Machine-learning estimates, not calculations

Crystal, Space group, Case, Theory, Result
θ-Al2O3, C2/m, one In atom in place of a host Al atom next to substitutional Sn on the Al site, ML-estimated HSE06, neutral-state association energy 0.04 eV
HfZrO4, Pc, "nearest-neighbour pair of the Ta_Zr substitutional defect and a single Mg atom replacing Zr, an ordered alloy", ML-HSE06, "energy lowering upon pairing, Mg_Zr(-2) + Ta_Zr(-1) → Mg_Zr–Ta_Zr(-3) -0.19 eV"
2H-MoS2, P63/mmc, complex of the Cl-on-S substitution and Y at a site normally held by Mo at nearest-neighbour separation, ML-HSE06, neutral complex dissociation energy 1.9 eV
h-BN, P63/mmc, B on N's site next to Mo on B's site, surrogate HSE06, energy gain upon B_N(0) + Mo_B(0) → B_N–Mo_B(0) 3.97 eV
rhombohedral LaAlO3, -, S_O substitution paired with a nickel interstitial, ML-estimated HSE06, binding energy (attraction positive) for S_O(+4) + Ni_i(+2) → S_O–Ni_i(+6) -0.77 eV
monoclinic ZrO2, -, complex of Cu substituting for Zr and Mg at a Zr site, ML-predicted HSE06, complex binding energy for total charge +1 0.98 eV
wurtzite GaN, -, Cl substituting for N next to Sc on the Ga sublattice, ML-estimated HSE06, equilibrium binding energy at mid-gap 0.18 eV
diamond, -, Cl atom occupying a C site paired with an In_C substitution, ML-predicted HSE06, binding energy in the neutral charge state 5.16 eV
zinc-blende GaAs, F-43m, one Cu atom in an interstitial position adjacent to a single Mg atom replacing Ga, estimated HSE06, stabilization energy of the pair in Mg_Ga(-1) + Cu_i(+1) → Mg_Ga–Cu_i(0) 0.5 eV
α-quartz SiO2, -, first-neighbour pair formed by P on the Si sublattice and As substituting for O, ML-predicted HSE06, neutral complex dissociation energy 4.83 eV
rock-salt MgO, -, substitutional Cl on the O sublattice paired with Ge on the Mg site, ML-predicted HSE06, defect-pair binding energy for Cl_O(+1) + Ge_Mg(-2) → Cl_O–Ge_Mg(-1) 1.64 eV
bixbyite In2O3, -, 1NN complex of Sr at a site normally held by In with a single Be atom replacing In, ML-predicted HSE06, binding energy (positive if they attract) (Fermi level at the host's own trapped hole's level) 1.17 eV
zinc-blende SiGe, F-43m, "nearest-neighbour configuration of C on the Si sublattice and the Cu_i defect, an ordered alloy", estimated HSE06, binding energy in the neutral charge state 0.44 eV
wurtzite AlN, -, As on N's site next to W on Al's site, ML-HSE06, binding energy in the neutral charge state 0.95 eV
silicon, -, Fe_i-Mn_i pair, surrogate HSE06, fixed-charge binding energy (q = 0) 0.57 eV
diamond-cubic Ge, -, Sn on Ge's site next to Zn on Ge's site, ML-HSE06, binding energy for E_F pinned at the valence band's top 0.1 eV
cubic Y2O3, Ia-3, Cl_i defect with an interstitial Cu atom as its nearest neighbour, estimated HSE06, neutral binding energy 3.02 eV
tungstenite (WS2), P63/mmc, oxygen interstitial beside a Mg_W substitution, estimated HSE06, binding energy of the complex formed via Mg_W(0) + O_i(0) → Mg_W–O_i(0) 1.19 eV
monoclinic HfO2, -, Ca atom occupying a Hf site beside Ca at a Hf site, ML-predicted HSE06, "complex binding energy, Ca_Hf(-2) + Ca_Hf(-2) → Ca_Hf–Ca_Hf(-4) -0.78 eV"
Si2N2O, Cmc21, "S replacing a N atom next to an extra, interstitial C atom", ML-predicted HSE06, binding energy for S_N(+1) + C_i(+2) → S_N–C_i(+3) -1.79 eV
hexagonal La2O3, -, complex of a F_O substitution and a K_i interstitial, ML-HSE06, fixed-charge binding energy for F_O(+1) + K_i(+1) → F_O–K_i(+2) -0.08 eV
β-Si3N4, P63/m, Na interstitial beside Zr on the Si site, estimated HSE06, binding energy for Zr_Si(-1) + Na_i(+1) → Zr_Si–Na_i(0) 1.02 eV
cubic ZnSe, -, Na_Zn-H_i complex, ML-HSE06, defect-pair binding energy for Na_Zn(-1) + H_i(+1) → Na_Zn–H_i(0) 0.87 eV
"crystalline InGaZnO4, with Ga and Zn ordered in rows", -, Ge on In's site next to interstitial Na, ML-HSE06, binding energy (positive if they attract) (between neutral defects) -0.23 eV
HfSiO4, I41/amd, Ga at a site normally held by Hf with a vacancy on the O sublattice as its nearest neighbour, ML-HSE06, binding energy in the neutral charge state 3.56 eV
4H-carborundum, -, substitutional vanadium impurity at the C site neighboring antisite C on the Si sublattice, ML-predicted HSE06, binding energy (positive if they attract) (Fermi level at mid-gap) 1.78 eV
zinc-blende GaP, -, F_P-V_Ga pair, surrogate HSE06, neutral-state association energy 3.7 eV
rutile SnO2, -, complex of In on the Sn sublattice and substitutional Ba on the Sn site at nearest-neighbour separation, ML-predicted HSE06, reaction energy gain for Ba_Sn(-2) + In_Sn(-1) → Ba_Sn–In_Sn(-3) -0.72 eV
tetragonal SrTiO3, I4/mcm, Ga_Ti substitutional defect paired with Ge on the Ti sublattice at nearest-neighbour distance, ML-HSE06, binding energy (positive if they attract) (Ga_Ti(-1) + Ge_Ti(0) → Ga_Ti–Ge_Ti(-1)) -0.07 eV
zinc-blende InP, -, complex of Si occupying one P site and Na substituting for In at nearest-neighbour separation, ML-estimated HSE06, binding energy (attraction positive) for Na_In(0) + Si_P(-1) + 3 h⁺ → Na_In–Si_P(+2) 1.27 eV
zinc-blende CdTe, F-43m, complex of an As atom occupying a Cd site and a C atom occupying a Te site, ML-estimated HSE06, binding energy for As_Cd(+1) + C_Te(-2) → As_Cd–C_Te(-1) 0.96 eV
beta-Ga2O3, C2/m, Be on the Ga sublattice adjacent to one Cu atom in an interstitial position, ML-predicted HSE06, binding energy (Fermi level at the conduction band's bottom) 1.07 eV